Machine-learning estimates, not calculations

1. MgPd(111) [Pm-3m] on a CuI(111)B [F-43m] substrate: ML-predicted r2SCAN+rVV10 (remark: this method failed a lab check: work of separation) interface separation energy 1.19 J m⁻²
2. P4/mmm FePt(001) on Fm-3m CaO(100): ML-predicted r2SCAN+rVV10 (remark: this method failed a lab check: work of separation) interface separation energy 0.85 J m⁻²
3. Na2HgO2(001) [I4/mmm] on a MgSiN2(100) [Pna2_1] substrate: ML-predicted r2SCAN+rVV10 interface separation energy 1.05 J m⁻²
4. Hf(0001) on α-silicon nitride-type Si3N4(10−10): ML-predicted r2SCAN+rVV10 (remark: this method failed its lab check) work of interfacial separation per unit area 3.46 J m⁻²
5. Ti(10-10) [P6_3/mmc] on a Hf(10-10) [P6_3/mmc] substrate: ML-predicted r2SCAN+rVV10 interface separation energy 3.96 J m⁻²
6. TaON(100) [P2_1/c] on a GaF3(01-12) [R-3c] substrate: ML-predicted r2SCAN+rVV10 interface separation energy 1.72 J m⁻²
7. RuAl(111) [Pm-3m] on an YB6(111) [Pm-3m] substrate: ML-predicted r2SCAN+rVV10 interface separation energy 3.65 J m⁻²
8. YB2(10-10) [P6/mmm] on an YOF(01-12) [R-3m] substrate: ML-predicted r2SCAN+rVV10 (remark: this method failed a lab check: work of separation) interface separation energy 2.23 J m⁻²